# Machine-learning estimates for real and hypothetical materials (not calculations)

compound	symmetry	case	theory	remark	(0/+) donor level below the conduction band [eV]
Cs3RbLu4Se8	P21/c	Zr_Lu defect	ML-r2SCAN+rVV10 with HSE06 band edges	further charges may be stable	0.7
Li2CdGeTe4	I-42m	H_i defect	ML-r2SCAN+rVV10 with HSE06 band edges	further charges may be stable	0.4
Mg2SeS	R-3m	F_Se defect	ML-HSE06	further charges may be stable	0.0
Ba2BSbN4	Pmn21	B_Ba defect	ML-DD-RSH-CAM	further charges may be stable	0.9
sodium orthogermanate (Na4GeO4)	P-1	As_Ge defect	ML-HSE06	further charges may be stable	1.0
ZnGa10O16	P21	Ga_Zn defect	ML-r2SCAN with HSE06 band edges	further charges may be stable	0.0
BeIn2GeAs4	I-42m	Ge_In defect	ML-HSE06	further charges may be stable	0.0
TbPdSb	F-43m	Vac_Sb defect	ML-HSE06	further charges may be stable; 4f levels left out	0.2
Ag2Al2Se3S	C2	Al vacancy	ML-r2SCAN with HSE06 band edges	further charges may be stable	1.9
diarsenic trisulfide (As2S3)	P-1	F_S defect	ML-r2SCAN+rVV10 with HSE06 band edges	further charges may be stable	1.7
AgCuGa2O4	P-6m2	Mg_Cu defect	ML-HSE06	further charges may be stable	0.1
BeSiAsP	I212121	O_As defect	ML-HSE06	further charges may be stable	0.6